Values estimated by a neural network for possibly hypothetical materials

| formula | space group | case | theory | remark | result |
|---|---|---|---|---|---|
| KPaO3 | R-3c, No. 167 | absolute temperature 300 K | ML-r²SCAN+U | - | kL (no isotope scattering) 4.0 W/m·K |
| (212) Pd5GeAs surface | P4/mmm, No. 123 | - | ML-DFT (PBEsol) | - | WF 4.79 eV |
| (21-31) RbHfReN4 surface | R-3m, No. 166 | from the bulk band edges | ML-r2SCAN meta-GGA | - | valence band maximum below the vacuum level 4.82 eV |
| glassy yttrium silicon aluminum oxynitride (Si/(Y+Si+Al) = 0.35, Al/(Y+Si+Al) = 0.16, N/(N+O) = 0.09) | - | - | ML-r2SCAN meta-GGA | a learned potential made the glass | formation energy -3.23 eV per atom |
| glassy As0.15Te0.7Se0.15 | - | - | ML-r²SCAN+D3 | a learned potential made the glass | formation energy 0.10 eV per atom |
| HgY4As4Se | R3m | - | ML-HSE06 + SOC | - | electron band mass 0.29 m0 |
| In0.1875Ga0.8125As0.625Sb0.375–InxAl1−xAs (x = 0.5) heterointerface grown on GaAs(110) | - | - | ML-HSE06 + SOC | this method failed a lab check | conduction band offset Ec(In0.5Al0.5As) − Ec(In0.1875Ga0.8125As0.625Sb0.375) 0.10 eV |
| (110) Li2PtAu surface | F-43m, No. 216 | - | ML-r2SCAN meta-GGA | - | WF 3.94 eV |
| CaCuSiSn2 | I-4m2, No. 119 | - | ML-r2SCAN meta-GGA | - | formation energy -0.16 eV per atom |
| Ag2MoSe4 | Pmc2_1, No. 26 | Se-site O | ML-HSE06 hybrid DFT | further charges may be stable | (0/1-) defect level above the top of the valence band 1.20 eV |
| Ba3SrHfCrCuSe8 | P-1, No. 2 | neutral vacant Sr site, μ_Sr at the Sr-rich limit | ML-r2SCAN meta-GGA | - | energy of formation 5.32 eV |
| TlInS2(0001)/ScAlO3(110) | - | - | ML-r²SCAN+rVV10 with HSE06 band edges | - | valence band offset Ev(TlInS2) − Ev(ScAlO3) 3.14 eV |
| GeC | P6_3mc, No. 186 | C self-interstitial | ML-PBE0 | further charges may be stable | (1+/0) defect level above the top of the valence band 1.23 eV |
| Bi5Te2PdRh4 | P4/mmm | - | ML-r2SCAN meta-GGA | - | electrical resistivity at 300 K 53 micro-ohm cm |
| LiGaAlNbO6 | Pna21 | - | ML-r²SCAN+rVV10 | - | electron band mass 3.2 m0 |
| Si1−xGex (x = 0.375)–AlAs heterointerface grown on Al0.5Ga0.5P(001) | - | - | ML-HSE06 + SOC | this method failed a lab check | valence band offset Ev(Si0.625Ge0.375) − Ev(AlAs) 0.57 eV |